A machine-learned model estimated all of the following values to approximate the stated functional; they are not calculations or measurements. Some random noise has been added.

System: an overlayer of Ta(110) on In2O3(110) (bixbyite type) with N at a coverage of 1/3 ML at the buried interface (remark: this method failed a lab check: a work of adhesion's change between two substrates); functional: surrogate r²SCAN+rVV10; work of separation (relaxed separated slabs minus the joined interface, per unit area, with the impurity on its preferred side): 2.47 J m-2.
Method: surrogate DFT (r2SCAN); property: relaxed interfacial work of separation; structure: Sb(0001)/B-terminated aluminium diboride-structured ScB2(11-21) with H at 4.8 atoms per nm² between film and substrate (remark: not checked against measurements); value: 0.6 J m-2.
[surrogate r²SCAN+rVV10] The work of separation for Os(0001) on Fe2P-structured Pd2Si(11-21) with a sheet density of 1.9e14 Cl atoms per cm² between them (remark: this method has passed no lab check, and failed one on pairs that react) is 2.43 J m-2.
The table lists the surrogate r²SCAN+rVV10 relaxed work of separation (cost per unit area of detaching the film, with the impurity on the more favourable face) for the Ag(111)/TaN-terminated ε-Fe2N-structured Ta2N(-12-11) interface with 8.8 atoms of Cl per square nanometre (remark: this method has passed no lab check, and failed one on pairs that react) as 0.6 J m-2.
Checked the surrogate r²SCAN+rVV10 film-substrate work of separation (including relaxation, with the impurity remaining on the surface where it is more stable) for Bi(0001) on V-terminated aluminium diboride-structured VB2(0001) with 2.4 atoms/nm² of Cr where the two meet (remark: this method has passed no lab check, and failed one on pairs that react) and got 2.1 J m-2.
Checked the surrogate r²SCAN+rVV10 work of adhesion (energy per area to part the interface into relaxed surfaces, leaving the impurity where the energy is lower) for α-MoB-structured WB(112) covered first with Cl at 2/3 monolayer coverage and then with NiAl(110) (remark: this method has passed no lab check, and failed one on pairs that react) and got 1.08 J m-2.
The surrogate DFT (r2SCAN) value of the relaxed separation energy per unit area for an overlayer of Ca(111) on Ti-terminated 211 MAX-structured Ti2AlC(0001) with an amount of S equivalent to 1.57 ML at the buried interface (remark: not checked against measurements) is 1.67 J m-2.
Note that the surrogate DFT (r2SCAN) interfacial work of separation for the Ni(001)/TaN(001) (rock salt type) junction incorporating 10.4 atoms/nm² of F (remark: not checked against measurements) is 0.2 J m-2.
Surrogate r²SCAN+rVV10 relaxed work of separation for a layer of TiN(001) on a substrate of anti-CdI2-structured Ta2C(01-11) with 9.6e14 atoms/cm² of O sandwiched between them (remark: this method has passed no lab check, and failed one on pairs that react): about 1.4 J m-2.
In the case of Zn(0001) on anti-CdI2-structured Ta2C(01-12) with 2.2e14 Cl atoms per square centimetre trapped beneath the film (remark: not checked against measurements), the relaxed work of adhesion from surrogate DFT (r2SCAN) is 1.7 J m-2.
The surrogate r²SCAN+rVV10 result for the impurity-modified work of separation of the Ta(110)/HfO2(-111) (baddeleyite type) interface with a sheet density of 5.7e14 N atoms per cm² (remark: this method failed a lab check: a work of adhesion's change between two substrates) is about 1.5 J m-2.
Evaluating the relaxed separation work (lower of the values for leaving the impurity on the film or on the substrate) for Nb(110) on Zr-terminated orthorhombic perovskite-structured CaZrO3(010) with 10.1 atoms/nm² of F trapped beneath the film (remark: this method failed a lab check: a work of adhesion's change between two substrates) with surrogate r²SCAN+rVV10 gives 1.0 J m-2.
Density functional theory with surrogate DFT (r2SCAN) puts the work of separation (relaxed separated slabs minus the joined interface, per unit area, with the impurity on its preferred side) for the Au(001)/β-YF3-structured YF3(111) interface after the addition of 0.13 ML of Cl (remark: not checked against measurements) at 0.28 J m-2.
